| crystal | space group | system | method | direction-averaged surface stress (tensile positive) [N/m] |
|---|---|---|---|---|
| IrSe | P63/mmc | (11-22) surface | ML-r²SCAN | 1.34 |
| (11-1) TaYO4 surface | C2/c | - | ML-r²SCAN | 1.29 |
| (01-12) InCuP2Se6 surface | R-3 | - | ML-r2SCAN+rVV10 | 0.22 |
| Cu7Ag | P4/mmm | (101) surface | ML-r²SCAN | 1.67 |
| La6Se5 | C2/m | (131) surface | ML-r2SCAN+rVV10 | 1.09 |
| (10-1) Lu2Ni2O5 surface | P-1 | - | ML-r2SCAN+U | 1.51 |
| (11-20) CdMgYKSeS3 surface | R3m | - | ML-r2SCAN+rVV10 | 0.24 |
| (11-20) Al4HgP4Se surface | R3m | - | ML-r²SCAN | 0.66 |
| (001) Ru2NdS4 surface | I4_1/a | - | ML-r²SCAN | 0.96 |
| (100) Tb4Si2O7S3 surface | I4_1/amd | - | ML-r²SCAN | 1.18 |
| (10-11) Sn4Ti6Rh surface | R-3m | - | ML-r²SCAN | 1.43 |
| (101) Y4P2TeSe surface | P2/m | - | ML-r2SCAN+rVV10 | 1.09 |
| (100) BaFe2As4O14 surface | P-1 | - | ML-r2SCAN+U | 0.63 |
| (110) Hf2Gd5 surface | C2/c | - | ML-r²SCAN | 0.77 |
| Ba3CoRu2O9 | Cmcm | (001) surface | ML-r2SCAN+U | -0.23 |
| (101) Ta3Si2C2 surface | I4/mmm | - | ML-r²SCAN | 1.85 |